Machine-learning estimates, not calculations

1. Im-3m Nb(100) on Pm-3n V3Ge(110): ML-r2SCAN+rVV10 interfacial work of separation 4.97 J/m²
2. cubic NaBr (110) deposited on cubic GaAs (110): ML-r2SCAN+rVV10 interfacial work of separation 0.6 J/m²
3. Ti (0001)–rock salt-structured BaO (001) interface: ML-r2SCAN+rVV10 (remark: this method failed a lab check: a work of adhesion's change between two substrates) interfacial work of separation 1.63 J/m²
4. cubic ZrO2 (110) deposited on rock-salt LiI (110): ML-r2SCAN+rVV10 interfacial work of separation 0.78 J/m²
5. orthorhombic YGe (111) deposited on cubic Ca3SnO (110): ML-r2SCAN+rVV10 (remark: this method failed a lab check: work of separation) interfacial work of separation 0.99 J/m²
6. orthorhombic Pt2Ge3 (100) deposited on α-MoGe2 (001): ML-r2SCAN+rVV10 interfacial work of separation 3.64 J/m²
7. hexagonal Ti5Si3 (10-10) deposited on fcc Th (100): ML-r2SCAN+rVV10 interfacial work of separation 2.83 J/m²
8. orthorhombic BiF3 (010) deposited on rhombohedral GaF3 (01-12): ML-r2SCAN+rVV10 interfacial work of separation 0.75 J/m²
9. hexagonal Nd (0001) deposited on tetragonal KAgO (101): ML-r2SCAN+rVV10 (remark: this method failed a lab check: work of separation) interfacial work of separation 0.98 J/m²
10. tetragonal MnIr (112) deposited on orthorhombic Ta5B6 (010): ML-r2SCAN+rVV10 interfacial work of separation 4.81 J/m²
11. cubic LaH2 (111) deposited on tetragonal CdAs2 (100): ML-r2SCAN+rVV10 (remark: this method failed a lab check: work of separation) interfacial work of separation 1.44 J/m²
12. P63/mcm Y5Ge3(0001) on R-3m KLaTe2(01-12): ML-r2SCAN+rVV10 (remark: this method failed a lab check: work of separation) interfacial work of separation 1.09 J/m²
13. Au (001)–thortveitite-structured Y2Si2O7 (110) interface: ML-r2SCAN+rVV10 (remark: this method failed a lab check: a work of adhesion's change between two substrates) interfacial work of separation 0.73 J/m²
14. cubic Co2MnSi (110) deposited on C15 HfMo2 (110): ML-r2SCAN+rVV10 interfacial work of separation 4.26 J/m²
15. cubic HfW2 (100) deposited on hexagonal YB2 (11-20): ML-r2SCAN+rVV10 interfacial work of separation 3.94 J/m²
16. tetragonal KAlF4 (001) deposited on orthorhombic CaSO4 (010): ML-r2SCAN+rVV10 interfacial work of separation 0.19 J/m²
17. orthorhombic La3TaO7 (100) deposited on cubic LiCl (100): ML-r2SCAN+rVV10 interfacial work of separation 0.4 J/m²
18. Fm-3m Ni(111) on Fm-3m CaF2(111): ML-r2SCAN+rVV10 (remark: this method failed a lab check: work of separation) interfacial work of separation 0.57 J/m²
19. orthorhombic Mo2C (010) deposited on orthorhombic CaTiO3 (100): ML-r2SCAN+rVV10 (remark: this method failed a lab check: work of separation) interfacial work of separation 2.24 J/m²
20. Pm-3m CoAl(110) on Fm-3m KI(110): ML-r2SCAN+rVV10 (remark: this method failed a lab check: work of separation) interfacial work of separation 0.42 J/m²
21. orthorhombic BaSiO3 (001) deposited on trigonal MgO2H2 (0001): ML-r2SCAN+rVV10 interfacial work of separation 0.7 J/m²
22. hexagonal InGaO3 (0001) deposited on xenotime TbPO4 (110): ML-r2SCAN+rVV10 interfacial work of separation 0.92 J/m²
23. tetragonal BaTe3 (101) deposited on rhombohedral RbPrSe2 (0001): ML-r2SCAN+rVV10 interfacial work of separation 0.51 J/m²
24. trigonal Ag2F (10-10) deposited on hexagonal YCuO2 (10-10): ML-r2SCAN+rVV10 (remark: this method failed a lab check: work of separation) interfacial work of separation 1.17 J/m²